tetragonal Ni2PtSi2 (P4/mbm), (1 0 0) surface
functional: ML-r²SCAN
HCOO adsorption energy using the regularized-restored SCAN (r²SCAN) functional: -1.85 eV

BaAs2O6 (C2221), O migration by the vacancy mechanism, charge: -2, path: the easiest
functional: ML-HSE06 on a learned potential's paths
activation energy for migration: 0.71 eV

tetragonal Sc12Si4PdSe6S15 (P4bm)
functional: ML-HSE06, on the structure from r2SCAN+rVV10
ε∞ (HSE06): 8.8

tetragonal YMnRuP2 (I-4m2)
functional: ML-r²SCAN
mean linear CTE at 300 K: 9.6 ×10⁻⁶ K⁻¹

In0.5Al0.5As0.8125P0.1875/GaAs1−xSbx (x = 0.4375) heterojunction, strained to InAs0.625P0.375 (001)
functional: ML-HSE06 + spin-orbit coupling
remark: this method failed a lab check
valence band step from the second layer to the first layer: -0.64 eV

Fm-3m Th(110) deposited on Fd-3m Ge(110)
functional: ML-r2SCAN+rVV10 with HSE06 band edges
remark: this method failed a lab check
Schottky barrier to the conduction band: 0.62 eV

hexagonal InCS (P-6m2)
functional: ML-HSE
estimated electronic band gap: 0.40 eV

cubic Ti3Au (Pm-3n), (3 1 0) surface
functional: ML-r²SCAN
vacuum work function: 3.83 eV

GeAsTeSe glass (atomic ratio Ge:As:Te:Se = 7:35:7:51)
functional: ML-r2SCAN+D3
remark: a learned potential made the glass
formation energy: -0.04 eV atom⁻¹

Ca2CdZnS4 (I-42m)
functional: ML-r2SCAN+rVV10
heat of formation: -1.46 eV atom⁻¹

trigonal Ba10Cu2Ru4SeO23 (P3), at 300 K
functional: ML-r²SCAN
isotopically pure lattice thermal conductivity: 1.01 W/m-K

monoclinic SiSe (P2_1/c), Au in an interstitial position
functional: an ML model of the study of a defect (r2SCAN+rVV10, against HSE06's band edges)
remark: further charges may be stable
defect formation energy (DFE) with EF at the center of the band gap, under defect-favoring growth conditions: 1.57 eV